Rough figures, taken from calculations and perturbed at random

formula  symmetry  system  theory  remark  result
monoclinic HfO2  P21/c  C on O's site next to N on O's site  approximate HSE06  a level of C_O–N_O may be missing  charge-state transition level (+1/-3) referenced to the VBM 4 eV
cubic Sc₂O₃  -  fluorine–vacancy complex (F_{O}–V_{O})  approximate HSE06  -  charge-state transition level (-1/-3) referenced to the VBM 5.47 eV
monoclinic ordered Hf₀.₅Zr₀.₅O₂  Pc  hydrogen–oxygen complex (Hᵢ–Oᵢ), an ordered alloy  approximate HSE06  -  charge-state transition level (+1/-1) referenced to the VBM 1.78 eV
rhombohedral LaAlO3  R-3c  vacancy of La next to interstitial H  approximate HSE06  v_La–H_i(-4) is lower with its parts further apart; at or just beyond a band edge in HSE06  charge-state transition level (-2/-4) referenced to the VBM 5.04 eV
GaP  -  vacancy–hydrogen complex (V_{Ga}–Hᵢ)  approximate HSE06  -  charge-state transition level (-1/-2) referenced to the VBM 0.61 eV
alpha-Al₂O₃  R3̄c  carbon–magnesium complex (C_{O}–Mg_{Al})  approximate HSE06  -  charge-state transition level (+1/0) referenced to the VBM 3.08 eV
α-quartz SiO₂  -  carbon–potassium complex (C_{Si}–Kᵢ)  approximate HSE06  the host may rearrange around C_Si–K_i(-1)  charge-state transition level (0/-1) referenced to the VBM 5.41 eV
ZnO  -  lithium–vacancy complex (Li_{Zn}–V_{Zn})  approximate HSE06  -  charge-state transition level (-1/-2) referenced to the VBM 1.32 eV
Si  -  gold–sulfur complex (Au_{Si}–S_{Si})  approximate HSE06  -  charge-state transition level (0/-1) referenced to the VBM 1.02 eV
monoclinic Ga₂O₃  -  nitrogen–vacancy complex (N_{O}–V_{O})  approximate HSE06  -  charge-state transition level (+2/+1) referenced to the VBM 1.79 eV
GaAs  -  boron–gallium complex (B_{Ga}–Ga_{As})  approximate HSE06  B_Ga–Ga_As can rearrange into a lower defect  charge-state transition level (0/-1) referenced to the VBM 0.35 eV
monoclinic InGaZnO₄  P2/m  lithium–vacancy complex (Li_{Zn}–V_{Zn}), an ordered alloy  approximate HSE06  -  charge-state transition level (-2/-3) referenced to the VBM 1.33 eV
AlN  -  calcium–oxygen complex (Ca_{Al}–O_{N})  approximate HSE06  -  charge-state transition level (+1/0) referenced to the VBM 0.98 eV
diamond-cubic Ge  Fd-3m  Bi on Ge's site next to C on Ge's site  approximate HSE06  -  charge-state transition level (0/-1) referenced to the VBM 0.19 eV
bixbyite In₂O₃  Ia3̄  carbon–molybdenum complex (C_{O}–Mo_{In})  approximate HSE06  a level of C_O–Mo_In may be missing  charge-state transition level (+3/+1) referenced to the VBM 2.43 eV